orthorhombic CaGe3S4 [Cmcm, No. 63], Ca monovacancy (V_Ca) / ML-HSE06 (remark: further charges may be stable) / (0/-1) thermodynamic transition level above the valence band edge 0.00 eV
tetragonal Ba2Nd2Mn4C4O15 [I-42m, No. 121] / ML-r2SCAN+rVV10 / hole eff. mass 7.1 m_0
a-Nb–Sb (86 at.% Nb and 14 at.% Sb) / ML-r2SCAN+rVV10 (remark: a learned potential made the glass) / E-modulus 115 GPa
In0.3125Al0.3125Ga0.375As0.25Sb0.75/Al0.8125In0.1875Sb heterostructure, strained to InP (001) / ML-HSE06+SOC (remark: this method failed a lab check) / ΔE_c (In0.1875Al0.8125Sb relative to In0.3125Al0.3125Ga0.375As0.25Sb0.75) 0.02 eV
tetragonal AgIn5Te8 [P-42m, No. 111] / ML-r2SCAN+rVV10 / hole eff. mass 0.75 m_0
tetragonal YSc3FePt3 [P4/mmm, No. 123] / ML-PBEsol+SOC / ρ(300 K) 19.8 μΩ cm
TiN(001) on YB6(111) (calcium hexaboride structure) / ML-r2SCAN+rVV10 (remark: this method failed a lab check) / separation work 1.31 J/m^2
hexagonal Cd4In2O7 [P63/mmc, No. 194] / ML-HSE06 / optical dielectric constant 4.30
TiSi2(001) (C49 type) covered by Ba(110) / ML-r2SCAN+rVV10 (remark: this method failed a lab check) / separation work 1.69 J/m^2
ZrSi2S6 [P2/m] / ML-HSE06 / optical dielectric constant 5.54
orthorhombic CaSbO2Cl(110) surface [Cmcm, No. 63], from the bulk band edges / ML-r²SCAN / ionisation energy 5.35 eV
triclinic MnTa2F12(011) surface [P-1, No. 2], from the bulk band edges / ML-r2SCAN+U / ionisation energy 8.69 eV